Surrogate-model predictions

Within estimated HSE06 hybrid DFT, vanadium migration by the interstitial mechanism in SiC (P63mc) (4H, charge 0) is found to have a migration barrier of 2.77 eV.